Approximate values from a learned model for possibly hypothetical materials (not calculations):

Compound & Method & Result \\
\hline
Pnma PbCl2(001) on I4/mmm Bi2O2Te(112) & ML-r2SCAN+rVV10 with HSE06 band edges & valence band lineup (PbCl$_{2}$ measured from Bi$_{2}$O$_{2}$Te) -2.40 eV \\
film of R$\bar{3}$m NaHF$_{2}$(01$\bar{1}$2) on Cmc2$_{1}$ Ag$_{5}$SbS$_{4}$(010) & ML-r2SCAN+rVV10 with HSE06 band edges & valence band lineup (NaHF$_{2}$ measured from Ag$_{5}$SbS$_{4}$) -4.06 eV \\
P-4m2 AlInAs2(100) [zincblende (110)] on P42/mnm GeO2(100) & ML-r2SCAN+rVV10 with HSE06 band edges & valence band lineup (AlInAs$_{2}$ measured from GeO$_{2}$) 3.27 eV \\
film of P2$_{1}$/c La$_{2}$Si$_{2}$O$_{7}$(011) on Cmcm Ta$_{3}$N$_{5}$(001) & ML-r2SCAN+rVV10 with HSE06 band edges & valence band lineup (La$_{2}$Si$_{2}$O$_{7}$ measured from Ta$_{3}$N$_{5}$) -2.22 eV \\